{"formula": "La5OC6", "sg": "C2/m", "xc": "ML-DFT (r2SCAN)", "phonon-limited resistivity at 300 K [μΩ cm]": 66}
{"formula": "BaCa8Zn", "sg": "P-1", "xc": "ML-DFT (r2SCAN)", "phonon-limited resistivity at 300 K [μΩ cm]": 44}